* RbLiZnS2 in I-4m2, at 300 K: ML-r2SCAN meta-GGA kL (no isotope scattering) 2.51 W/mK